{"formula": "a-Hf0.9Ti0.1O2 deposited on GaN", "xc": "ML-r²SCAN with hybrid band edges", "remark": "a learned potential made the glass; this method failed a lab check", "conduction band step from the semiconductor to the insulator [eV]": 1.55}